{"compound": "Sc10InBi3Sb2C2", "space_group": "C2/m", "system": "(111) surface", "method": "ML-r²SCAN", "E_surf [J m⁻²]": 1.02}
{"compound": "Zn₈SiSb", "space_group": "Pmmm, No. 47", "system": "(001) surface plane", "method": "ML-r2SCAN+rVV10", "E_surf [J m⁻²]": 0.56}